At the ML-r²SCAN level, SrSi₄O₉ (P321) shows a strongest infrared line of 872 cm-1.
According to ML-r2SCAN and HSE06, MnPdF₄ (manganese palladium fluoride) (C2/m) has a strongest infrared line of 439 cm-1.
According to ML-r2SCAN+U and HSE06, FeAl₄O₇ (iron aluminum oxide) (Cmcm) has a strongest infrared line of 748 cm-1.
At the ML-r2SCAN+U and HSE06 level, Cu₅Mn₂O₁₀ (copper manganese oxide) (P1̄) shows a strongest infrared line of 726 cm-1.
According to ML-r²SCAN, Ca₄SnAs₄ (calcium tin arsenide) (P4̄3n) has a strongest infrared line of 187 cm-1.
According to ML-r²SCAN, Ba₄GaNbO₈ (barium gallium niobium oxide) (Cmmm) has a strongest infrared line of 242 cm-1.
At the ML-PBEsol+U level, PbV₃O₈ (lead vanadium oxide) (P2₁/m) shows a strongest infrared line of 625 cm-1.
According to ML-r²SCAN, LaPO₄ (I4₁/a) has a strongest infrared line of 1001 cm-1.